Surrogate-model predictions for possibly hypothetical materials (not first-principles results).

With ML-DFT (r2SCAN), we obtain for the (101) facet of Ti2Ta2In (I4/mmm) a surface energy per unit area of 2.17 J m⁻². Calculations on the interface between Pt(001) and NaTaO3(001) with ML-r²SCAN+rVV10 (remark: this method failed a lab check) yield a separation work of 1.17 J m⁻². Calculations on interstitial Mg in GaTi8Nb8Sb7O48 (P1) with an ML model of the study of a defect (r²SCAN, against HSE06's band edges) (remark: further charges may be stable) yield a defect formation energy for a midgap Fermi level, minimized over the allowed atomic chemical potentials of 0.33 eV. With ML-hybrid DFT (HSE06), we obtain for Mg_Cu in BaCu2GeSe4 (P3121) (remark: further charges may be stable) a (0/+1) thermodynamic transition level above the valence band edge of 1.59 eV. With ML-DFT (r2SCAN), we obtain for a NiSb contact on InAlP2(001) an interfacial energy of 0.85 J m⁻². Calculations on Mg16HfAl12 (R3m) with ML-DFT (r2SCAN) yield a plasma energy ħω_p of 3.33 eV. With ML-r²SCAN+rVV10, we obtain for the interface between Zn(0001) and diamond-type C(110) (remark: this method failed a lab check) a separation work of 2.42 J m⁻². Calculations on Mn2Sc2S5 (I-4) with ML-DFT (r2SCAN) yield a high-frequency dielectric constant ε∞ (r2SCAN) of 6.68. With ML-r²SCAN+rVV10, we obtain for K2ZnSiTe4 (I-42m) a compression modulus of 23.7 GPa. Calculations on amorphous Al60As20Ti20 oxide with ML-DFT (r2SCAN) (remark: a learned potential made the glass) yield an estimated electronic band gap taking tail states into account of 3.19 eV. With ML-r²SCAN+rVV10, we obtain for monolayer antimonene on Pb(111) a Wad (unrelaxed) of 0.42 J m⁻². Calculations on LaZn5(11-21)/AlP(110) with ML-r²SCAN+rVV10 with HSE06 band edges (remark: this method failed a lab check) yield an n-SBH of 0.68 eV. With ML-DFT (r2SCAN), we obtain for the (001) surface of Sc2InN2 (Pmmn) a DFT-r2SCAN adsorption energy of atomic oxygen of -0.03 eV. With ML-DFT (r2SCAN), we obtain for Ba2PtF6 (Cmce) a static εr of 7.0. Calculations on BaGe2Sb2 (P42mc) with ML-DFT (r2SCAN) (remark: without LO-TO splitting) yield a highest-frequency Γ mode without LO–TO splitting of 231 cm⁻¹. With ML-r²SCAN+rVV10, we obtain for the interface between RuAl(110) and ZrSiO4(101) (remark: this method failed a lab check) a separation work of 1.40 J m⁻². With ML-r²SCAN+rVV10, we obtain for monolayer PbI2 on PdBi2 a Wad (unrelaxed) of 0.22 J m⁻². Calculations on Ag4Te3SO14 (R3m) with ML-r²SCAN+U yield a formation energy per atom of -0.87 eV atom⁻¹. With ML-DFT (r2SCAN), we obtain for the (131) facet of TiZn5 (Cmmm) a workfunction of 4.36 eV. Calculations on In6WO12 (R-3) with ML-DFT (r2SCAN) yield a static εr of 36.3. With an ML model of the study of a defect (r²SCAN+rVV10, against HSE06's band edges), we obtain for As on Sb's site in GaAl3Sb4 (P-43m) (remark: further charges may be stable) a defect formation energy for a midgap Fermi level, minimized over the allowed atomic chemical potentials of 0.13 eV. With ML-DFT (r2SCAN), we obtain for Ca7V8TcO32 (C2) a shear modulus μ of 36.7 GPa. With ML-DFT (r2SCAN), we obtain for HfO0.51N0.99 glass (remark: a learned potential made the glass) a static dielectric constant of 26.1. With ML-DFT (r2SCAN), we obtain for LaMo2Ru (Immm) an estimated bandgap energy of 0.00 eV.